# Output of a DFT surrogate for known or invented materials

Compound	Symmetry	Method	Result
TiSnO4	Cmmm	ML-HSE06	electronic permittivity 4.76
orthorhombic LaInOSe₂	Aem2	ML-r2SCANh	electronic permittivity 6.72
tetragonal NaAlS₂	I4̄2d	ML-r2SCAN	electronic permittivity by r2SCAN 3.75
monoclinic Ca₂Ag₃TeSe₄Cl₃	P2₁/c	ML-r2SCAN	electronic permittivity by r2SCAN 6.90
rhombohedral Sr₁₂Ta₇Cu₄SbO₃₆	R3̄m	ML-HSE06	electronic permittivity 4.09
tetragonal Li₄NH	I4₁/a	ML-HSE06	electronic permittivity 4.21
Sr3GaP3	Cmce	ML-r2SCAN and r2SCAN+rVV10	electronic permittivity 7.61
triclinic SrLaNb₂O₃N₃	P1	ML-HSE06	electronic permittivity 6.77